Task: estimate the ML-r2SCAN+rVV10 result for C10H12O4S (space group P21, monoclinic).
Answer: elastic constant (C12) 8 GPa

Task: estimate the ML-r2SCAN result for Mg2O(SO4) (space group C2/m, monoclinic).
Answer: elastic constant (C12) 39 GPa

Task: estimate the ML-r2SCAN result for Th10Al9Cr6Ru5 (space group Cmc21, orthorhombic).
Answer: elastic constant (C12) 64 GPa

Q: What does ML-r2SCAN give for Al2Pt5Ga4 (space group Fmmm, orthorhombic)?
A: The elastic constant (C12) is 107 GPa.

Task: estimate the ML-r2SCAN result for NbTa2Mo2 (space group R-3m, rhombohedral).
Answer: elastic constant (C12) 176 GPa

Q: What does ML-r2SCAN give for MgSr3Pd4 (space group Im-3m, cubic)?
A: The elastic constant (C12) is 39 GPa.

Q: What does ML-r2SCAN give for MoIr5Ga4 (space group P4/mmm)?
A: The elastic constant (C12) is 149 GPa.

Task: estimate the ML-r2SCAN+rVV10 result for Ba6Bi3O2 (space group I4/mmm, tetragonal).
Answer: elastic constant (C12) 30 GPa

Q: What does ML-r2SCAN give for K3MoO4Cl (space group P4/nmm, tetragonal)?
A: The elastic constant (C12) is 20 GPa.

Task: estimate the ML-r2SCAN+rVV10 result for AgTe2I (space group P21/c, monoclinic).
Answer: elastic constant (C12) 17 GPa

Task: estimate the ML-r2SCAN+U result for Mn15WO32 (space group P-4m2, tetragonal).
Answer: elastic constant (C12) 104 GPa

Q: What does ML-r2SCAN give for BaHf(PO4)2 (space group P-3)?
A: The elastic constant (C12) is 8 GPa.